According to ML-r2SCAN with HSE06 band edges, a N atom occupying a Se lattice site ($\mathrm{N_{Se}}$) in Ba$_8$Bi$_3$AsSe$_2$ in P1, no. 1 (in the growth regime where the defect forms most readily) (remark: further charges may be stable) has a defect formation energy with E$_F$ halfway between the VBM and CBM of 1.7 eV.
According to an ML model of the study of a defect (r2SCAN, against HSE06's band edges, with one trapped carrier's self-interaction removed), an O atom occupying a Se lattice site ($\mathrm{O_{Se}}$) in ZnAlAsSe in R3m, no. 160 (remark: further charges may be stable) has a defect formation energy at mid-gap under the most favorable growth conditions of 2.3 eV.
According to ML-r2SCAN+rVV10 with HSE06 band edges, a Sr vacancy defect ($\mathrm{Vac_{Sr}}$) in SrMgTe$_2$ in Pnma, no. 62 (in the growth regime where the defect forms most readily) (remark: further charges may be stable) has a defect formation energy with E$_F$ halfway between the VBM and CBM of 0.1 eV.
At the ML model of the study of a defect (r2SCAN+rVV10, against HSE06's band edges) level, a Sn atom occupying a Sb lattice site ($\mathrm{Sn_{Sb}}$) in BiSb$_7$Te$_{12}$ in C2/m, no. 12 (remark: further charges may be stable) shows a defect formation energy at mid-gap under the most favorable growth conditions of -0.2 eV.
At the ML model of the study of a defect (r2SCAN, against HSE06's band edges) level, an interstitial Li atom ($\mathrm{Li_{i}}$) in AgHg$_2$AlS$_4$ in I$\bar{4}$2m, no. 121 (remark: further charges may be stable) shows a defect formation energy at mid-gap under the most favorable growth conditions of 0.2 eV.
At the ML-r2SCAN with HSE06 band edges level, interstitial Ag ($\mathrm{Ag_{i}}$) in NaAg(NO$_2$)$_2$ in Fdd2, no. 43 (in the growth regime where the defect forms most readily) (remark: further charges may be stable) shows a defect formation energy with E$_F$ halfway between the VBM and CBM of 1.7 eV.
At the ML model of the study of a defect (r2SCAN, against HSE06's band edges) level, an Y vacancy defect ($\mathrm{Vac_{Y}}$) in YTaO$_4$ in C2/c, no. 15 (remark: further charges may be stable) shows a defect formation energy at mid-gap under the most favorable growth conditions of 1.9 eV.
According to an ML model of the study of a defect (r2SCAN, against HSE06's band edges), a Li atom occupying a Zr lattice site ($\mathrm{Li_{Zr}}$) in Zr$_3$N$_4$ in Pnma, no. 62 (remark: further charges may be stable) has a defect formation energy at mid-gap under the most favorable growth conditions of 2.9 eV.
At the ML-r2SCAN with HSE06 band edges level, a Mo atom occupying an As lattice site ($\mathrm{Mo_{As}}$) in loellingite FeAs$_2$ (in the growth regime where the defect forms most readily) (remark: further charges may be stable) shows a defect formation energy with E$_F$ halfway between the VBM and CBM of 3.3 eV.
According to ML-r2SCAN with HSE06 band edges, a Li atom occupying a Mg lattice site ($\mathrm{Li_{Mg}}$) in Ag$_2$MgSnS$_4$ in I$\bar{4}$, no. 82 (in the growth regime where the defect forms most readily) (remark: further charges may be stable) has a defect formation energy with E$_F$ halfway between the VBM and CBM of 0.3 eV.
According to an ML model of the study of a defect (r2SCAN, against HSE06's band edges), a Bi atom occupying a Te lattice site ($\mathrm{Bi_{Te}}$) in Al$_2$GeTe in I$\bar{4}$2d, no. 122 (remark: further charges may be stable) has a defect formation energy at mid-gap under the most favorable growth conditions of 0.5 eV.
At the ML-r2SCAN with HSE06 band edges level, a Cr atom occupying a Sn lattice site ($\mathrm{Cr_{Sn}}$) in Pb$_2$MgSnSe$_4$ in I$\bar{4}$, no. 82 (in the growth regime where the defect forms most readily) (remark: further charges may be stable) shows a defect formation energy with E$_F$ halfway between the VBM and CBM of 0.7 eV.
According to ML-r2SCAN with HSE06 band edges, a Nb antisite on the Mg site ($\mathrm{Nb_{Mg}}$) in Nb$_2$Mg$_3$Se$_8$ in Pbam, no. 55 (in the growth regime where the defect forms most readily) (remark: further charges may be stable) has a defect formation energy with E$_F$ halfway between the VBM and CBM of 0.5 eV.
At the ML-r2SCAN with HSE06 band edges level, a Si vacancy defect ($\mathrm{Vac_{Si}}$) in Ag$_2$MgSiS$_4$ in I$\bar{4}$2m, no. 121 (in the growth regime where the defect forms most readily) (remark: further charges may be stable) shows a defect formation energy with E$_F$ halfway between the VBM and CBM of 2.8 eV.
At the ML-r2SCAN with HSE06 band edges level, a La atom occupying a Dy lattice site ($\mathrm{La_{Dy}}$) in Sr$_2$DyNbO$_6$ in P2$_1$/c, no. 14 (in the growth regime where the defect forms most readily) (remark: further charges may be stable) shows a defect formation energy with E$_F$ halfway between the VBM and CBM of 0.5 eV.
According to ML-r2SCAN with HSE06 band edges, an O vacancy defect ($\mathrm{Vac_{O}}$) in K$_2$TiO$_3$ in Cc, no. 9 (in the growth regime where the defect forms most readily) (remark: further charges may be stable) has a defect formation energy with E$_F$ halfway between the VBM and CBM of -0.1 eV.
According to an ML model of the study of a defect (r2SCAN, against HSE06's band edges, with one trapped carrier's self-interaction removed), a Cr atom occupying an Y lattice site ($\mathrm{Cr_{Y}}$) in YAl$_3$N$_4$ in Cm, no. 8 (remark: further charges may be stable) has a defect formation energy at mid-gap under the most favorable growth conditions of -1.2 eV.
According to ML-r2SCAN with HSE06 band edges, a F vacancy defect ($\mathrm{Vac_{F}}$) in SrCaF$_4$ in Cmc2$_1$, no. 36 (in the growth regime where the defect forms most readily) (remark: further charges may be stable) has a defect formation energy with E$_F$ halfway between the VBM and CBM of -2.2 eV.
At the ML-r2SCAN+rVV10 with HSE06 band edges level, K on Rb's site in RbKTe in Pnma (in the growth that favours it most) (remark: further charges may be stable) shows a defect formation energy with E$_F$ halfway between the VBM and CBM of 0.0 eV.
At the ML-r2SCAN+rVV10 with HSE06 band edges level, a Li atom occupying a Zn lattice site ($\mathrm{Li_{Zn}}$) in Zn$_2$TeSe in P3m1, no. 156 (in the growth regime where the defect forms most readily) (remark: further charges may be stable) shows a defect formation energy with E$_F$ halfway between the VBM and CBM of -0.1 eV.
According to ML-r2SCAN with HSE06 band edges, a Gd atom occupying a Sr lattice site ($\mathrm{Gd_{Sr}}$) in strontium vanadate fluorapatite (Sr$_5$V$_3$O$_{12}$F) (in the growth regime where the defect forms most readily) (remark: further charges may be stable) has a defect formation energy with E$_F$ halfway between the VBM and CBM of -1.2 eV.
According to ML-r2SCAN with HSE06 band edges, a Hf atom occupying an Y lattice site ($\mathrm{Hf_{Y}}$) in Y$_2$W$_3$O$_{12}$ in Pba2, no. 32 (in the growth regime where the defect forms most readily) (remark: further charges may be stable) has a defect formation energy with E$_F$ halfway between the VBM and CBM of -0.3 eV.
At the ML-r2SCAN with HSE06 band edges level, Co on P's site in MgCoO(PO4) in P-1 (in the growth that favours it most) (remark: further charges may be stable) shows a defect formation energy with E$_F$ halfway between the VBM and CBM of 2.7 eV.
According to ML-r2SCAN with HSE06 band edges, a F atom occupying an O lattice site ($\mathrm{F_{O}}$) in Ba$_3$BiO$_5$ in P$\bar{1}$, no. 2 (in the growth regime where the defect forms most readily) (remark: further charges may be stable) has a defect formation energy with E$_F$ halfway between the VBM and CBM of 0.5 eV.
According to ML-r2SCAN with HSE06 band edges, an interstitial H atom ($\mathrm{H_{i}}$) in HfZrO$_4$ in P2$_1$, no. 4 (in the growth regime where the defect forms most readily) (remark: further charges may be stable) has a defect formation energy with E$_F$ halfway between the VBM and CBM of 1.0 eV.
At the ML model of the study of a defect (r2SCAN, against HSE06's band edges) level, an interstitial H atom ($\mathrm{H_{i}}$) in V$_2$Fe$_2$Pd$_3$S$_8$ in P4$_2$/m, no. 84 (remark: further charges may be stable) shows a defect formation energy at mid-gap under the most favorable growth conditions of 1.0 eV.
At the ML model of the study of a defect (r2SCAN, against HSE06's band edges) level, As on Se's site in LiIn5Se8 in F-43m (remark: further charges may be stable) shows a defect formation energy at mid-gap under the most favorable growth conditions of 1.0 eV.
According to an ML model of the study of a defect (r2SCAN, against HSE06's band edges), interstitial H in MgZn2P2 in P-4m2 (remark: further charges may be stable) has a defect formation energy at mid-gap under the most favorable growth conditions of 1.7 eV.
According to ML-r2SCAN with HSE06 band edges, a Bi vacancy defect ($\mathrm{Vac_{Bi}}$) in Bi$_2$OS$_2$ in Cmc2$_1$, no. 36 (in the growth regime where the defect forms most readily) (remark: further charges may be stable) has a defect formation energy with E$_F$ halfway between the VBM and CBM of 1.5 eV.
According to an ML model of the study of a defect (r2SCAN, against HSE06's band edges), C on O's site in GaPaO4 in I41/amd (remark: further charges may be stable) has a defect formation energy at mid-gap under the most favorable growth conditions of 4.3 eV.
At the ML model of the study of a defect (r2SCAN, against HSE06's band edges) level, an interstitial N atom ($\mathrm{N_{i}}$) in Fr$_2$NaBe$_6$InBi$_2$As$_4$ in P$\bar{1}$, no. 2 (remark: further charges may be stable) shows a defect formation energy at mid-gap under the most favorable growth conditions of 2.9 eV.
According to ML-r2SCAN with HSE06 band edges, an In antisite on the Au site ($\mathrm{In_{Au}}$) in AuInS$_2$ in Ibam, no. 72 (in the growth regime where the defect forms most readily) (remark: further charges may be stable) has a defect formation energy with E$_F$ halfway between the VBM and CBM of 1.2 eV.